## AlBr6Tl3 (space group Cmc21)
ML-r2SCAN+rVV10 results
B_0: 16.1 GPa

## Na2LiPSe4 (space group I-4)
ML-r2SCAN+rVV10 results
B_0: 24.2 GPa

## InP/InAs0.75Sb0.25 on In0.5Al0.5As(001)
ML-HSE06 + spin-orbit coupling results
remark: this method failed a lab check
ΔE_v (first layer relative to the second layer): -0.93 eV

## Si7Zn (space group Fm-3m)
ML-r2SCAN results
B_0: 93 GPa

## indium(III) phosphide (space group F-43m), In-site Si (SiIn)
ML-r2SCAN+rVV10 with HSE06 band edges results
remark: further charges may be stable
(+/0) CTL above the VBM: 1.41 eV

## VSeF3 in bilayer form
ML-r2SCAN+rVV10 results
remark: this method failed a lab check
work of separation W_sep: 0.273 J m-2

## LaSi contact to AlN(10-10)
ML-r2SCAN results
energy per unit interface area: 1.62 J m-2

## Ta2Ni contact to BAs(001)
ML-r2SCAN with HSE06 band edges results
remark: this method failed a lab check
electron Schottky barrier: 1.21 eV

## IrNi14W (space group Cmmm)
ML-r2SCAN results
plasma frequency: 3.39 eV

## ordered Mg2Al1.2Ga0.8Po5 (space group P4/mnc)
ML-r2SCAN results
heat of formation: -0.50 eV per atom

## amorphous Ga93Y7 oxide
ML-HSE06 results
remark: a learned potential made the glass
predicted E_g (with band tails): 4.16 eV

## AuGe3Rh6Sr (space group P-6m2)
ML-r2SCAN results
heat of formation: -0.48 eV per atom

## B2BaCu(010) slab (space group Cmcm)
ML-r2SCAN results
workfunction: 2.16 eV

## amorphous C60B40 oxide
ML-r2SCAN+rVV10 results
remark: a learned potential made the glass
ΔE_form: -2.29 eV per atom

## AgAlSSe (space group Cc), Al-site Mg (MgAl)
ML-r2SCAN with HSE06 band edges results
remark: further charges may be stable
acceptor ionization energy (0/−): 0.30 eV

## Rb3CaZn2Sn3Cl15 (space group Pmmm)
ML-r2SCAN+rVV10 results
average electron effective mass: 0.75 m₀